ML estimates for materials that may not exist (not simulated directly):

Within ML-r2SCAN+rVV10, bilayer GaSiS (remark: this method failed a lab check) is found to have a separation energy per unit area of 0.248 J/m^2.
Within ML-DD-RSH-CAM, Li on Mg's site in Ca5MgTe6 (space group C2/m) (remark: further charges may be stable) is found to have a (-/0) acceptor level above the valence band of 0.04 eV.